Surrogate-model predictions for possibly hypothetical materials (not first-principles results):

When InS2BrO8 (space group C2/m) is calculated with ML-r²SCAN (remark: without LO-TO splitting), the highest optical phonon frequency at Γ is 1290 cm⁻¹.

We ran ML-r2SCAN, quasi-harmonic to first order on Cs2NaErF6 (space group Fm-3m) and found that its αV/3 at room temperature (r2SCAN) is 27.9 ppm/°C.

When the Ag (100)/GaTe monolayer junction is calculated with ML-r2SCAN+rVV10 with HSE06 band edges (remark: this method failed a lab check), the n-type Schottky barrier height is 0.45 eV.

We ran ML-r²SCAN on Cu3Pt3Se8 (space group R-3m) and found that its estimated VBM–CBM gap is 0.00 eV.

We ran ML-r2SCAN+rVV10 on glassy Y/Al-doped SiO2 (10 cation % Y and 4 cation % Al) (remark: a learned potential made the glass) and found that its energy of formation from the elements is -3.05 eV per atom.

We ran ML-r²SCAN on Pd2Ir (space group P2/m) and found that its shear modulus is 86 GPa.

We ran ML-r2SCAN+rVV10 on C5H7BClPO2 (space group Pc) and found that its shear modulus is 5.5 GPa.

We ran ML-r²SCAN on amorphous gallium silicon strontium oxynitride (Si/(Ga+Si+Sr) = 0.35, Sr/(Ga+Si+Sr) = 0.13, N/(N+O) = 0.06) (remark: a learned potential made the glass) and found that its form. energy is -2.57 eV per atom.

We ran ML-r2SCAN+rVV10 with HSE06 band edges on a hexagonal MoC (10-11) contact on tetragonal Bi2OS2 (001) (remark: this method failed a lab check) and found that its n-type Schottky barrier height is -0.41 eV.

We ran ML-HSE06 on Lu2Sc2YAl3O12 (space group P-1) and found that its ε(0) is 19.7.

When SnSrMnF6 (space group P42nm) is calculated with ML-r2SCAN+U and HSE06, the ε(0) is 13.4.

We ran ML-r²SCAN on the interface between largely disordered Lu3Pd and amorphous SiO2 (remark: a learned potential made the glass) and found that its unrelaxed W_sep is 3.75 J m⁻².

When Ba3Sr2Sn5S15 (space group P21/c) is calculated with ML-r2SCAN+rVV10, the compression modulus is 35.8 GPa.

When V6O11 (space group Cmcm) is calculated with ML-r2SCAN+U, the estimated VBM–CBM gap is 0.17 eV.

When YGaAg2Te2S2 (space group Ibam) is calculated with ML-r2SCAN+rVV10, the shear modulus is 17.4 GPa.

When rhombohedral Pt2Te3 (0001) on a ferroelectric orthorhombic ZrO2 (110) substrate, coincidence cell 3 is calculated with ML-r2SCAN+rVV10 (remark: this method failed a lab check), the W_sep is 0.50 J m⁻².